Formula & Symmetry & System & Theory & Remark & Result \\
\hline
orthorhombic GdAlO$_{3}$(100)/monoclinic La$_{2}$Si$_{2}$O$_{7}$(011) junction, coincidence cell 2 & - & - & ML-r2SCAN+rVV10 with HSE06 band edges & 4f levels left out & valence band lineup (GdAlO$_{3}$ measured from La$_{2}$Si$_{2}$O$_{7}$) -0.37 eV \\
KTa$_{0.25}$Nb$_{0.75}$O$_{3}$/SrZr$_{0.75}$Hf$_{0.25}$O$_{3}$ heterojunction on BiScO$_{3}$(001) & - & - & an ML model of a dielectric-dependent hybrid + spin-orbit coupling & this method failed a lab check & conduction band lineup (SrZr$_{0.75}$Hf$_{0.25}$O$_{3}$ measured from KTa$_{0.25}$Nb$_{0.75}$O$_{3}$) 2.50 eV \\
CaMg$_{9}$Au$_{3}$ & C2/m, No. 12 & (40$\bar{1}$) slab & ML-r2SCAN & - & vacuum work function 3.53 eV \\
SrMgIn$_{3}$ & I4mm, No. 107 & - & ML-r2SCAN & - & shear modulus 23.5 GPa \\
zinc-blende ZnTe(110)/orthorhombic BaTiO$_{3}$(100) junction & - & - & ML-r2SCAN+rVV10 with HSE06 band edges & - & valence band lineup (ZnTe measured from BaTiO$_{3}$) 2.54 eV \\
AgZnInTe$_{3}$ & Cm, No. 8 & magnesium replacing zinc (Mg$_{\mathrm{Zn}}$) & ML-r2SCAN+rVV10 with HSE06 band edges & further charges may be stable & charge-state transition level (-/0) referenced to the VBM 1.36 eV \\
WMo$_{3}$Se$_{2}$S$_{6}$ & R3m, No. 160 & - & ML-HSE06+D3 & - & enthalpy of formation -0.90 eV/atom \\
BaHf2Al4 & Cmmm & - & ML-r2SCAN & - & Drude plasma energy ħΩ_p 3.36 eV \\
monoclinic Y$_{2}$SiO$_{5}$(11$\bar{1}$)/chalcopyrite ZnSnSb$_{2}$(110) stack & - & - & ML-r2SCAN+rVV10 & this method failed a lab check & work of separation 0.69 J/m2 \\
MoBr$_{2}$F & C2/c, No. 15 & - & ML-HSE06 & - & estimated band gap 3.12 eV \\
Li$_{3}$La$_{3}$Sn$_{6}$Ge$_{3}$N$_{16}$ & Cmc2$_{1}$, No. 36 & (310) slab, from the bulk band edges & ML-HSE06 & - & ionization energy 5.37 eV \\
a-SiO$_{2}$/TlO_x/a-HfO$_{2}$ (3.6×10¹⁴ Tl atoms/cm² in the interlayer) & - & - & ML-r2SCAN & a learned potential made the glass; this method failed a lab check; the HfO2 is largely crystalline & shift in threshold voltage -1.157 V \\